{"formula": "YTi2Sn7W9", "sg": "Fm-3m", "xc": "ML-r2SCAN meta-GGA", "unscreened plasma energy of free electrons [eV]": 2.4}